Approximate values: calculated results with some random noise added.

With approximate r2SCAN meta-GGA, the binding energy of the complex for Al_{Hf}[-] + Cu_{i}[+] -> (Al_{Hf}–Cu_{i})[0] (> 0 is attractive) for Al_{Hf}-Cu_{i} in monoclinic HfO2 is 1.01 eV.
Result for Be_{B}-Mg_{B} in h-BN (P63/mmc) (remark: Be_B–Mg_B(+2) can rearrange into a lower defect), approximate HSE06 hybrid DFT level, binding energy of the complex for Fermi level at the valence band maximum (> 0 is attractive): 1.2 eV.
For reference, the approximate HSE06 hybrid DFT binding energy of the complex for Ge_{Al}[-] + Hf_{Al}[-] -> (Ge_{Al}–Hf_{Al})[2-] (> 0 is attractive) for Ge on Al's site next to Hf on Al's site in alpha-Al2O3 (R-3c) is 2.24 eV.
Within approximate r2SCAN meta-GGA, the binding energy of the complex for F_{O}[+] + Sr_{Hf}[0] -> (F_{O}–Sr_{Hf})[+] (> 0 is attractive) for F_{O}-Sr_{Hf} in HfZrO4 (Pc, an ordered alloy) (remark: the host may rearrange around F_O–Sr_Hf(+1)) comes to 0.59 eV.
When Be_{B}-C_{B} in hexagonal BN is treated with approximate HSE06 hybrid DFT, the binding energy of the complex for Be_{B}[-] + C_{B}[+] -> (Be_{B}–C_{B})[0] (> 0 is attractive) is 1.47 eV.
